Properties predicted by machine learning for materials that may not exist

With ML-HSE06, we obtain for NbCoPHF13 (No. 9) a predicted band gap of 4.5 eV.

With ML-r2SCAN, we obtain for Ga at infinite dilution in copper (No. 194) an enthalpy of solution from the pure element of -0.5 eV.

Calculations on Mn3Cr3Mo2O16 (No. 44) with ML-r²SCAN+U yield an effective mass of a hole (m*_h) of 6 mₑ.

Calculations on K2AsP2 (No. 69) with ML-r²SCAN, over all directions yield a CBM effective mass of 0.8 mₑ.

Calculations on glassy Al0.55Sr0.19Ba0.18Ca0.08O0.791N0.323 with ML-r²SCAN+rVV10 (remark: a learned potential made the glass) yield an E-modulus of 87 GPa.

With ML-r2SCAN, we obtain for Ni2Ru (No. 62) (remark: without LO-TO splitting) a highest phonon wavenumber at q = 0 (without LO–TO splitting) of 277 cm^-1.

With ML-r2SCAN, we obtain for Sc4Rh5Al (No. 123) a bulk modulus K of 161 GPa.

With ML-r2SCAN, we obtain for AlN (10-10) with a MoSi2 overlayer an areal energy density of the interface of 2.8 J/m².

With ML-r²SCAN+rVV10, we obtain for a (310)-oriented surface of Mn3GeC (No. 221) a surface energy σ of 1.7 J/m².

Calculations on AuGaSe2 (No. 9) with ML-r2SCAN yield a clamped-ion permittivity ε_∞ computed with the r2SCAN functional of 7.8.

Calculations on Ba(OCN)I (No. 62) with ML-HSE06 yield an ion-clamped dielectric constant of 3.1.

With ML-r²SCAN+U and HSE06, we obtain for aluminum titanate (No. 2) a static k value of 14.

Calculations on c-BN (001) with a Zr6FeAl2 overlayer with ML-r2SCAN yield an areal energy density of the interface of 2.9 J/m².

With ML-r²SCAN+rVV10 with HSE06 band edges, we obtain for GaS monolayer in contact with Pb (110) (remark: this method failed a lab check) an E_c − E_F at the interface of 0.4 eV.

Calculations on a (10-10)-oriented surface of SrBe3O4 (No. 182) (from the bulk band edges) with ML-r2SCAN yield an ionisation energy of 5.5 eV.

With ML-r2SCAN, we obtain for Lu6Mn23H (No. 225) a predicted band gap of 0.0 eV.

Calculations on Al2O3 with a crystalline W3Pt overlayer with ML-r2SCAN (remark: a learned potential made the glass; this method failed a lab check) yield an eWF of 4.6 eV.

Calculations on ordered Ba0.5Ca0.5Se (No. 62) with ML-r2SCAN yield a predicted band gap of 2.2 eV.

With ML-r²SCAN+rVV10, we obtain for C13H9IN2O2 (No. 2) an effective mass of a hole (m*_h) of 6 mₑ.

With ML-r²SCAN+rVV10, we obtain for the (001) surface of AgZn2InSe4 (I-42m) an ionisation energy of 5.6 eV.

Calculations on Rb2AgVS4 (No. 70) (temp. 300 K) with ML-r²SCAN+rVV10 yield a lattice thermal conductivity κ_pure of isotopically pure material of 0.5 W/m·K.

With ML-r²SCAN with HSE06's shift, we obtain for glassy Ca0.73B0.27O0.454N0.454 (remark: a learned potential made the glass; this method failed a lab check) a predicted Tauc bandgap E_g of 3.4 eV.

With ML-r²SCAN+rVV10, we obtain for glassy W61Sb27Se12 (at.%) (remark: a learned potential made the glass) a dens. of 12.6 g/cm³.

Calculations on the (130) surface of Zr3Si (P42/n) with ML-r²SCAN+rVV10 yield a vacuum work function of 3.6 eV.

Calculations on a (100)-oriented surface of LiDy2Pt2 (No. 71) with ML-r2SCAN yield a vacuum work function of 3.2 eV.

With ML-r²SCAN+rVV10, we obtain for ordered ScSBr0.5Cl0.5 (No. 25) an E_f of -2.2 eV/atom.

With ML-HSE06, we obtain for a (01-12)-oriented surface of Cu2Be7O9 (No. 160) (from the bulk band edges) an ionisation energy of 6.6 eV.

With ML-r²SCAN+U, we obtain for BiNi4O8 (R-3) a shear modulus of 62 GPa.

With ML-r²SCAN+rVV10, we obtain for I41/amd BaCu2O2(001) on Pm-3m SrZrO3(100) (remark: this method failed a lab check) a work of separation of 2.5 J/m².

Calculations on Y4Pt3Fe (No. 25) with ML-r2SCAN yield a bulk modulus K of 96 GPa.

Calculations on TiGa5Bi2SbO15 (Fdd2) with ML-r²SCAN+rVV10 yield a CBM effective mass of 1.9 mₑ.

With ML-r2SCAN, we obtain for Rb2PbCl2F4 (No. 12) a CBM effective mass of 1.0 mₑ.